Values estimated by a neural network

With ML-r²SCAN with HSE06 band edges, we obtain for B_{Si} in orthorhombic bismuth metasilicate (space group Cmc21, orthorhombic) (at the chemical potential limit most favorable to the defect) (remark: further charges may be stable) a formation energy with Fermi level in mid gap of 0.34 eV.

With an ML model of the study of a defect (r²SCAN, against HSE06's band edges), we obtain for interstitial K in LaAg2AlS4 (space group I222) (remark: further charges may be stable) a defect's formation energy in mid-gap, under the growth that favours it of 2.97 eV.

With an ML model of the study of a defect (r²SCAN+rVV10, against HSE06's band edges), we obtain for H_{i} in Cs2O2 (cesium peroxide) (space group Immm, orthorhombic) (remark: further charges may be stable) a defect's formation energy in mid-gap, under the growth that favours it of 0.66 eV.

Calculations on Vac_{Mg} in Mg3GaN3 (space group P63/mmc, hexagonal) (at the chemical potential limit most favorable to the defect) with ML-r²SCAN with HSE06 band edges (remark: further charges may be stable) yield a formation energy with Fermi level in mid gap of 4.06 eV.